Estimates for ideal, clean interfaces

Within ML-predicted r2SCAN+rVV10, Re(0001) on Pd-ended PdCoO2(0001) (delafossite structure) (remark: this method has passed no lab check, and failed one on pairs that react) is found to have a work of separation of 5.58 J/m². Ru(10-11) [P63/mmc] on BaSnF6(11-20) [R-3] was studied in ML-predicted r2SCAN+rVV10 (remark: this method failed a lab check: work of separation), where its work of separation equals 0.52 J/m².